In place of calculations or measurements, all entries below give a machine-learned model's estimate of what the named method would yield. Some random noise has been added.

Going by estimated r2SCAN, the interface segregation energy (lowest-energy interface site minus semiconductor bulk site) for S on the Si sublattice at the buried interface of Ir2Si-covered SiGe(110) (remark: an idealized interface) should be -1.61 eV.
For reference, the estimated r2SCAN+rVV10 interfacial work of separation for Ir(001) on TiO2-ended cubic perovskite-type BaTiO3(001) with 9.5e14 C atoms per square centimetre where the two meet (remark: this method failed a lab check: a work of adhesion's change between two substrates) is about 2.2 J/m².
Q: What is the estimated HSE06 defect binding energy (pair and separate parts all uncharged, positive means bound) for the H interstitial adjacent to substitutional Li on the W site in bulk 2H-WS2? A: 1.5 eV.
Density functional theory with estimated HSE06 puts the neutral complex binding energy for O at an interstitial site with the Nb_i defect as its nearest neighbour in Y2O3 (Ia-3) at about 5.3 eV.
With exchange and correlation described by estimated r2SCAN, the work of separation (relaxed separated slabs minus the joined interface, per unit area, with the impurity on its preferred side) for CoAl(110) on FeB-type ZrSi(111) with 0.33 ML of C trapped beneath the film (remark: not checked against measurements) is about 2.93 J/m2.
As for the centre in θ-Al2O3 resulting from the capture of a single Li interstitial by the V_O defect, the pair stabilization energy (energy saved by combining two neutral defects into a neutral complex) with estimated HSE06 comes out at 1.6 eV.
Here the neutral complex binding energy for the B_i defect and the vanadium interstitial on neighbouring sites in cuprite Cu2O is given by estimated HSE06 as 1.6 eV.
Result for the interface between Y(0001) and MgO(001) (rock salt structure) containing 1.4e15 F atoms per square centimetre (remark: this method failed a lab check: a work of adhesion's change between two substrates), estimated r2SCAN+rVV10 level, relaxed interfacial work of separation: about 0.9 J/m².
Question: For the S_Ge substitutional defect and the Ga_Si substitutional defect in adjacent positions in the SiGe, ordered as zinc blende (the real alloy is random) lattice, what is the neutral complex binding energy in estimated HSE06? Answer: 1.8 eV.
Our estimated HSE06 estimate of the neutral complex binding energy for a single P atom replacing Ge as a nearest neighbour of the Ti_i defect in Ge (Fd-3m) is 0.8 eV.
Estimated segregation energy (dopant energy at the best interface site minus that inside the semiconductor) for Se at a site normally held by Ge in the interfacial region of VIr3 (relaxed from COD 1538096)/Ge(001) (remark: an idealized interface) (estimated r2SCAN): -1.51 eV.
When the centre in SnO resulting from the capture of interstitial B by the V_O defect (remark: all defects neutral) is treated with estimated HSE06, the binding energy is about 0.38 eV.
